Wherever a method is named below, the value is a machine-learned estimate of what it would give, not a calculation or measurement. Some random noise has been added.

Based on ML-HSE06, the binding energy (separated minus paired, all defects neutral) for a single Te atom replacing O paired with substitutional Bi on the O site at nearest-neighbour distance in ZnO is estimated at 0.8 eV.
The ML-r2SCAN functional places the best-site segregation energy (interface minus semiconductor interior) for substitutional S on the Si site at the plane of contact between CaGe and Si(110) (remark: an idealized interface) at about -3.1 eV.
We consider As substituting for Si in the first coordination shell of Ta on the Si sublattice in SiGe, for which the ML-HSE06 defect binding energy (pair and separate parts all uncharged, positive means bound) is 0.43 eV.
ML-r2SCAN puts the dopant segregation energy (positive if the dopant prefers the semiconductor interior to every interface site) for the H interstitial at the interface that SiGe(001) forms with CaGe (CrB type) (remark: an idealized interface) at about -1.4 eV.
[ML-HSE06] The interstitial trapping energy for an interstitial Cu atom added to the dopant-decorated vacancy B4V in silicon (remark: all defects neutral) is 2.07 eV.
Based on ML-r2SCAN, the dopant segregation energy (best interface site relative to the semiconductor interior, negative if the interface is preferred) for the Sb_Si substitutional defect at the interface between ReSi (relaxed from COD 4124670) and Si(111) (remark: an idealized interface) is estimated at -0.62 eV.
According to ML-HSE06, the pair dissociation energy (energy needed to split the neutral pair into isolated neutral defects) for an interstitial Mo atom with an extra Cu atom between lattice sites as its nearest neighbour in silicon equals 0.9 eV.
Checked the ML-r2SCAN+rVV10 interfacial work of separation for the Pd(111)/PdCoO2(01-12) (delafossite structure) boundary decorated with 4.8e14 atoms/cm² of O (remark: this method has passed no lab check, and failed one on pairs that react) and got 1.8 J/m2.
